Machine-learning estimates, not calculations

ML-estimated r2SCAN+rVV10 predicts that the L12 ThRh3(110)/orthorhombic CaZrO3(001) interface (remark: this method failed a lab check: work of separation) has a work of separation of 2.05 J/m². ML-estimated r2SCAN+rVV10 predicts that the tetragonal TaAs(101)/cubic LaMg(100) interface has a work of separation of 2.78 J/m². ML-estimated r2SCAN+rVV10 predicts that Pnma IrGe(101) on I41/amd Sn(100) has a work of separation of 1.9 J/m². ML-estimated r2SCAN+rVV10 predicts that the cubic BaO(100)/orthorhombic CaTiO3(100) interface has a work of separation of 0.67 J/m². ML-estimated r2SCAN+rVV10 predicts that the cubic MgAu(110)/D03 Fe3Si(110) interface has a work of separation of 2.6 J/m². ML-estimated r2SCAN+rVV10 predicts that the t-HfO2(101)/hexagonal CaAgAs(0001) interface has a work of separation of 0.96 J/m². ML-estimated r2SCAN+rVV10 predicts that the tetragonal MoSi2(101)/tetragonal Co2B(101) interface has a work of separation of 4.05 J/m². ML-estimated r2SCAN+rVV10 gives the cubic AuZn(111)/orthorhombic Sr2PdO3(101) interface (remark: this method failed a lab check: work of separation) a work of separation of 1.29 J/m². ML-estimated r2SCAN+rVV10 gives Pnma Co2Si(100) on R-3m LiPb(10-11) a work of separation of 2.53 J/m². ML-estimated r2SCAN+rVV10 predicts that P-62m TaN(10-11) on Pm-3m LaZn(110) has a work of separation of 2.71 J/m². ML-estimated r2SCAN+rVV10 predicts that the tetragonal Pt2Si(101)/cubic YZn(100) interface has a work of separation of 3.84 J/m². ML-estimated r2SCAN+rVV10 predicts that the antifluorite Rh2P(111)/hexagonal LaCu2(0001) interface has a work of separation of 2.69 J/m². ML-estimated r2SCAN+rVV10 predicts that the 3C-Ag(100)/trigonal Ge2Sb2Te5(0001) interface (remark: this method failed a lab check: work of separation) has a work of separation of 0.9 J/m². ML-estimated r2SCAN+rVV10 gives Pnma NiSi(001) on R-3m Sr2NI(10-11) (remark: this method failed a lab check: work of separation) a work of separation of 1.57 J/m². ML-estimated r2SCAN+rVV10 gives P63/mcm Zr5Si3(0001) on Pm-3m Ba3SnO(111) a work of separation of 2.18 J/m². ML-estimated r2SCAN+rVV10 gives the orthorhombic ZrPtGe(100)/cubic ErSb(100) interface a work of separation of 2.18 J/m².